The ML-estimated energy gap of Tb(InO<sub>2</sub>)<sub>3</sub> has a value of 2.5 eV.

The ML-estimated energy gap of Y<sub>2</sub>Cr<sub>2</sub>B<sub>2</sub>O<sub>9</sub> has a value of 4.0 eV.

The ML-estimated energy gap of Cu<sub>2</sub>HgSn<sub>0.5</sub>Ge<sub>0.5</sub>S<sub>4</sub> has a value of 1.2 eV.

The ML-estimated energy gap of AgHg<sub>2</sub>GaTe<sub>4</sub> has a value of 0.35 eV.

The ML-estimated energy gap of LuCo<sub>0.75</sub>Fe<sub>0.25</sub>O<sub>3</sub> has a value of 1.0 eV.

The ML-estimated energy gap of Zn<sub>0.97</sub>Mg<sub>0.03</sub>Se has a value of 2.9 eV.

The ML-estimated energy gap of Li<sub>3</sub>GaP<sub>2</sub> has a value of 2.3 eV.

The ML-estimated energy gap of K<sub>0.6</sub>Rb<sub>0.4</sub>ClO<sub>4</sub> has a value of 8.0 eV.